Compound; Symmetry; Case; Functional; Remark; Transition level above valence band (0/-1) [eV]
Bi4V2O11; #2; tin incorporated on the bismuth sublattice; ML-r2SCAN with HSE06 band edges; further charges may be stable; 2.03
orthorhombic BaGeO3; -; potassium incorporated on the barium sublattice; ML-DD-RSH-CAM; further charges may be stable; 2.54
Mg2BeS3; Cc; Be on S's site; ML-DD-RSH-CAM; further charges may be stable; 4.39
Rb2ZnH4; Pnma; Li on Zn's site; ML-r2SCAN with HSE06 band edges; further charges may be stable; 1.82
TlCd(BrO2)3; #146; oxygen vacancy; ML-DD-RSH-CAM; further charges may be stable; 3.88
Sb4(As2Se6)3; #14; nitrogen incorporated on the selenium sublattice; ML-HSE06 hybrid DFT; further charges may be stable; 0.18
Cu3BiSe3; #62; copper vacancy; ML-HSE06 hybrid DFT; further charges may be stable; 0.01
In4GeS4; Pa-3; As on S's site; ML-r2SCAN+rVV10 with HSE06 band edges; further charges may be stable; 0.80
LiBa2ReN4; #11; gallium incorporated on the barium sublattice; ML-HSE06 hybrid DFT; further charges may be stable; 2.08
NaY2Mg2AsS4; C2/c; Zn on Mg's site; ML-r2SCAN+rVV10 with HSE06 band edges; further charges may be stable; 1.87
Zn4MnSe5; R3m; Mn vacancy; ML-DD-RSH-CAM; further charges may be stable; 1.08
Hf3TiO8; #1; titanium vacancy; ML-r2SCAN with HSE06 band edges; further charges may be stable; 1.65
Ca3HfZr2N6; #12; lithium incorporated on the calcium sublattice; ML-HSE06 hybrid DFT; further charges may be stable; 0.00
BeTe; #216; copper incorporated on the beryllium sublattice; ML-HSE06 hybrid DFT; further charges may be stable; 0.44
SrBi2O6; #162; lithium incorporated on the strontium sublattice; ML-DD-RSH-CAM; further charges may be stable; 2.23
Se; #152; phosphorus at a substitutional site; ML-r2SCAN+rVV10 with HSE06 band edges; further charges may be stable; 0.54
Ag2PO3F; C2/c; C on O's site; ML-r2SCAN with HSE06 band edges; further charges may be stable; 1.82
CoNbO3; #102; cobalt vacancy; ML-r2SCAN with HSE06 band edges; further charges may be stable; 0.52
BeCl2; #72; nickel incorporated on the beryllium sublattice; ML-r2SCAN+rVV10 with HSE06 band edges; further charges may be stable; 4.93
GdCrB4; #55; magnesium incorporated on the boron sublattice; ML-r2SCAN with HSE06 band edges; further charges may be stable; 0.18
SiSe2; #14; boron incorporated on the silicon sublattice; ML-DD-RSH-CAM; further charges may be stable; 1.21
Cu2InGaS4; #82; magnesium incorporated on the indium sublattice; ML-r2SCAN with HSE06 band edges; further charges may be stable; 0.08
AgLaGe2O6; #15; nitrogen incorporated on the oxygen sublattice; ML-HSE06 hybrid DFT; further charges may be stable; 1.29
Mg2Zn3TeS4; #119; magnesium vacancy; ML-HSE06 hybrid DFT; further charges may be stable; 0.66
BeZnP4; #19; gallium incorporated on the phosphorus sublattice; ML-HSE06 hybrid DFT; further charges may be stable; 0.92
tetragonal K2TeBr6; -; selenium incorporated on the bromine sublattice; ML-r2SCAN+rVV10 with HSE06 band edges; further charges may be stable; 1.23
RbLi6YSe3O14; #2; nitrogen incorporated on the selenium sublattice; ML-HSE06 hybrid DFT; further charges may be stable; 2.97
Pb3Ge2O7; #139; arsenic incorporated on the germanium sublattice; ML-HSE06 hybrid DFT; further charges may be stable; 2.02
CoSiGe; #225; cobalt vacancy; ML-r2SCAN with HSE06 band edges; further charges may be stable; 0.54
NaPrTe2; #227; antimony incorporated on the tellurium sublattice; ML-r2SCAN+rVV10 with HSE06 band edges; "further charges may be stable; 4f levels left out"; 0.60
Gd3YTa12O36; #8; oxygen vacancy; ML-HSE06 hybrid DFT; further charges may be stable; 4.53
NaAl2O2(PO4); #15; magnesium incorporated on the aluminum sublattice; ML-HSE06 hybrid DFT; further charges may be stable; 1.21